Compound, Symmetry, Case, Functional, Remark, Result
AlZrPdCu, P2/m, -, ML-r2SCAN, -, Drude plasma frequency 3.8 eV
Sr6AgSb4PdRh2, I4mm, -, ML-r2SCAN+rVV10, -, Drude plasma frequency 2.4 eV
Sr5Ti2GaNi2Ge2P2, Ama2, -, ML-r2SCAN, -, predicted band gap 0.0 eV
"a-Te-Zr-Ge-Se (30 at.% Zr, 25 at.% Ge and 4 at.% Se, balance Te)", -, -, ML-r2SCAN+rVV10, a learned potential made the glass, formation energy E_f -0.5 eV/atom
Ra2CaIn2As4, C2/m, T/K = 300, ML-r2SCAN+rVV10, -, kL (no isotope scattering) 1.4 W/mK
cubic BaSe(100) on tetragonal HgCdTe2(100) [zincblende (110)], -, -, ML-r2SCAN+rVV10 with HSE06 band edges, -, valence-band edge of BaSe above that of HgCdTe2 -0.9 eV
Ga2FeRhO6, P2_1/m, (100) facet, ML-r2SCAN, -, ionization energy 5.3 eV
Cs2W2O7, P21/c, -, ML-HSE06, -, high-frequency dielectric constant ε∞ 3.6